ML estimates for known or invented materials (not simulated directly).

Crystal	Symmetry	Functional	Formation energy per atom including spin-orbit coupling [eV atom⁻¹]
tetragonal Y10Te7P2S	I4/mmm	ML-r2SCAN+rVV10	-1.7
monoclinic SrPb2Sn3Se6	C2/m	ML-r2SCAN+rVV10	-0.8